Approximate values from a learned model for materials that may not exist (not first-principles results):

When NaMn2FeO4 (Amm2) is calculated with ML-HSE06, the estimated E_gap is 2.27 eV.
When C9H8ClPO3 (P-1) is calculated with ML-HSE06, the estimated E_gap is 4.39 eV.
We ran ML-HSE06 on Na2RuO4 (Fddd) and found that its estimated E_gap is 2.55 eV.
We ran ML-HSE06 on Li5CrBr4Cl4 (Cmmm) and found that its estimated E_gap is 3.40 eV.
We ran ML-HSE06 on SrLiScTlCl9 (P-1) and found that its estimated E_gap is 3.39 eV.
When Y3Sb2P (P-3m1) is calculated with ML-HSE06, the estimated E_gap is 0.00 eV.
We ran ML-HSE06 on C16H40As2In2Se6 (P-1) and found that its estimated E_gap is 3.70 eV.
We ran ML-HSE06 on Ba2AsBr (P-6) and found that its estimated E_gap is 1.69 eV.
When Ti11ZnGaO17 (P1) is calculated with ML-HSE06, the estimated E_gap is 1.18 eV.
When CsMnIrH6 (P6322) is calculated with ML-HSE06, the estimated E_gap is 3.47 eV.
When TiSbS2 (I4/m) is calculated with ML-HSE06, the estimated E_gap is 0.00 eV.
We ran ML-HSE06 on ScNb3S6 (C2/m) and found that its estimated E_gap is 0.09 eV.